Read every value below as a machine-learned estimate of what the stated method would give, not as a calculation or measurement. Some random noise has been added.

According to ML-HSE06, the binding energy (neutral pair relative to its separate neutral parts, positive if bound) for substitutional Zr next to O at an interstitial site in Ge (Fd-3m) equals 1.94 eV.
When an interstitial Zr atom as a nearest neighbour of substitutional Li on the Ge site in SiGe is treated with ML-HSE06, the pair binding energy (neutral charge states, negative if unbound) is about 2.8 eV.
The ML-r2SCAN+rVV10 data give the work of separation (relaxed, with the impurity staying on whichever surface gives the lower energy) for the Nb(110)/B-ended CuAl2-type Ta2B(001) interface after the addition of an amount of F equivalent to 0.56 ML (remark: this method has passed no lab check, and failed one on pairs that react) as 1.5 J/m2.
Q: What is the ML-r2SCAN work of separation (relaxed, with the impurity staying on whichever surface gives the lower energy) for Au(111) in contact with LaScO3(001) (orthorhombic perovskite structure) across an interface containing B impurities at 7.2e14 cm⁻² (remark: not checked against measurements)? A: 1.4 J/m2.
Applied to bulk hexagonal BN with the Zn_i defect sitting right next to C substituting for N (remark: all defects neutral), ML-HSE06 gives the pairwise binding energy as 4.38 eV.
Result for the Be_In substitutional defect paired with a single Te atom replacing P at nearest-neighbour distance in zinc-blende InP, ML-HSE06 level, binding energy (drop in energy from two distant neutral defects to one neutral pair): about 1.9 eV.
Going by ML-HSE06, the binding energy (energy released when two neutral defects form a neutral pair) for a pair of adjacent defects in SiGe, ordered as zinc blende (the real alloy is random) comprising Be occupying one Ge site and a single Co interstitial should be 1.8 eV.
Evaluating the binding energy (energy released when two neutral defects form a neutral pair) for the C_As substitutional defect in the first coordination shell of the S-on-As substitution in zinc-blende AlAs with ML-HSE06 gives 1.9 eV.
For a system consisting of P on a host lattice site at the Si(001) face beneath a layer of BaSi6 (remark: an idealized interface), the ML-r2SCAN best-site segregation energy (interface minus semiconductor interior) is about -1.2 eV.
Property: interfacial work of separation; system: Ag(111) on CuAl2-type Ni2B(112) with an amount of N equivalent to 1/4 ML between them (remark: not checked against measurements); ML-r2SCAN value: about 1.5 J/m2.
Q: What is the ML-r2SCAN best-site segregation energy for substitutional Bi on the Ge site at the plane of contact between amorphous PrYO3 and Ge(001) (remark: an idealized interface; a learned potential made the glass)? A: about -2.4 eV.
The ML-HSE06 result for the neutral-pair binding energy of a defect pair in silicon with Pd substituting for Si next to a substitutional Zn atom is 0.87 eV.
